B6 Ga3 Ta5 (Cccm) by ML-DFT-r2SCAN => E_f -0.61 eV/atom
Al2 As3 Ga1 (Cc), Si-on-Ga substitution (Si_Ga) by ML-DFT-HSE06 (remark: further charges may be stable) => ε(0/-) − Ev 2.06 eV
Ti4O3N2 (Immm) by ML-DFT-r2SCAN => predicted E_gap 0.00 eV
O5 Sr4 Zn1 (C2/m) by ML-DFT-HSE06 => ion-clamped dielectric constant 3.56